| Compound | Space group | Functional | Result |
|---|---|---|---|
| Bi(HF)(BF4)2F | P2_1/m | ML-HSE06 | optical dielectric constant 2.12 |
| Cu3Be2In3Se8 | Pc | ML-r²SCAN | ε_elec from r2SCAN 8.5 |
| Mn2Sc2S5 | P2/m | ML-r2SCAN and PBEsol+U | optical dielectric constant 8.7 |
| TlHg2AlTe4 | Pmn2_1 | ML-r2SCAN and r2SCAN+rVV10 | optical dielectric constant 10.1 |